Estimates for ideal, clean interfaces

1. film of NiGe (001) on LaBO3 (101): ML-predicted r²SCAN+rVV10 (remark: this method failed a lab check: work of separation) ideal work of separation 0.82 J/m²
2. film of YSi (001) on ZrRh3 (110): ML-predicted r²SCAN+rVV10 ideal work of separation 4.21 J/m²
3. interface between Cu (001) and Si-terminated A15-type V3Si (111): ML-predicted r²SCAN+rVV10 (remark: this method has passed no lab check, and failed one on pairs that react) ideal work of separation 3.33 J/m²
4. film of W2B (211) on Na (100): ML-predicted r²SCAN+rVV10 ideal work of separation 1.41 J/m²
5. film of Nb3Se4 (10-10) on InP (110): ML-predicted r²SCAN+rVV10 (remark: this method failed a lab check: work of separation) ideal work of separation 1.01 J/m²
6. film of GaF3 (10-14) on Ag2GeS3 (110): ML-predicted r²SCAN+rVV10 ideal work of separation 0.63 J/m²
7. film of GeS (100) on Ag5SbS4 (110): ML-predicted r²SCAN+rVV10 ideal work of separation 0.34 J/m²
8. film of Cu2SnTe3 (010) on YCo5 (0001): ML-predicted r²SCAN+rVV10 ideal work of separation 1.83 J/m²
9. R-3m Sb2Te3(0001) on P63mc AlN(11-20): ML-predicted r²SCAN+rVV10 ideal work of separation 0.48 J/m²
10. film of Nb2Se3 (10-1) on CdO (100): ML-predicted r²SCAN+rVV10 (remark: this method failed a lab check: work of separation) ideal work of separation 1 J/m²
11. film of Bi2O3 (010) on TiS2 (0001): ML-predicted r²SCAN+rVV10 ideal work of separation 0.28 J/m²
12. film of Cu6Sn5 (001) on Rb2PtS2 (001): ML-predicted r²SCAN+rVV10 (remark: this method failed a lab check: work of separation) ideal work of separation 0.43 J/m²
13. film of La2Zr2O7 (110) on Ca2Nb2O7 (110): ML-predicted r²SCAN+rVV10 ideal work of separation 2.63 J/m²
14. R-3m KErTe2(10-14) on I-42d CuAlSe2(110): ML-predicted r²SCAN+rVV10 ideal work of separation 0.46 J/m²
15. P63/mmc Tc(0001) on F-43m CdS(110): ML-predicted r²SCAN+rVV10 (remark: this method failed a lab check: work of separation) ideal work of separation 1.96 J/m²
16. film of Nb3Si (100) on BiGaO3 (010): ML-predicted r²SCAN+rVV10 (remark: this method failed a lab check: work of separation) ideal work of separation 1.75 J/m²